non-crystalline Sb–Te–Se (4 at.% Sb, 42 at.% Te and 54 at.% Se)
functional: ML-r²SCAN+rVV10
remark: a learned potential made the glass
formation energy: 0.1 eV per atom

non-crystalline BaLaSiAlOx (Ba:La:Si:Al = 41:34:20:5)
functional: ML-r²SCAN+rVV10
remark: a learned potential made the glass
formation energy: -3.4 eV per atom

amorphous Si49Ge38Al13 oxide
functional: ML-r²SCAN+rVV10
remark: a learned potential made the glass
formation energy: -2.5 eV per atom

a-Fe–Ta–B–P (43 at.% Fe, 31 at.% Ta, 18 at.% B and 8 at.% P)
functional: ML-r²SCAN
remark: a learned potential made the glass
formation energy: -0.1 eV per atom

amorphous Mo73Mg15Y12
functional: ML-r²SCAN
remark: a learned potential made the glass
formation energy: 0.3 eV per atom

amorphous Si43Cu40Al17 oxynitride with 40% N
functional: ML-r²SCAN+rVV10
remark: a learned potential made the glass
formation energy: -1.8 eV per atom

non-crystalline Si0.095B0.345C0.56:H (16 at.% H, 2.093 g/cm3)
functional: ML-r²SCAN+rVV10
remark: a learned potential made the glass
formation energy: 0.3 eV per atom

a-Co–Ti–Zr–P (48 at.% Co, 21 at.% Ti, 13 at.% Zr and 18 at.% P)
functional: ML-r²SCAN
remark: a learned potential made the glass
formation energy: -0.5 eV per atom

non-crystalline Ni–H (96 at.% Ni and 4 at.% H, 3.084 g/cm3)
functional: ML-r²SCAN+rVV10
remark: a learned potential made the glass
formation energy: 0.3 eV per atom

amorphous As12Ga9Te79
functional: ML-r²SCAN+rVV10
remark: a learned potential made the glass
formation energy: 0.0 eV per atom

non-crystalline Ti–H (96 at.% Ti and 4 at.% H, 2.406 g/cm3)
functional: ML-r²SCAN+rVV10
remark: a learned potential made the glass
formation energy: 0.2 eV per atom

amorphous Zn85Sn8Ga7 oxide
functional: ML-r²SCAN+rVV10
remark: a learned potential made the glass
formation energy: -1.6 eV per atom

non-crystalline Hf-Si-Al-O-N (cation ratio Hf:Si:Al = 67:25:8, N/(N+O) = 0.05)
functional: ML-r²SCAN+rVV10
remark: a learned potential made the glass
formation energy: -3.4 eV per atom

amorphous In49Sn35Hf16 oxide
functional: ML-r²SCAN+rVV10
remark: a learned potential made the glass
formation energy: -2.1 eV per atom

amorphous Al53Si27Zn20 oxynitride with 48% N
functional: ML-r²SCAN+rVV10
remark: a learned potential made the glass
formation energy: -2.0 eV per atom

a-Ni–Mg (87 at.% Ni and 13 at.% Mg)
functional: ML-r²SCAN
remark: a learned potential made the glass
formation energy: 0.1 eV per atom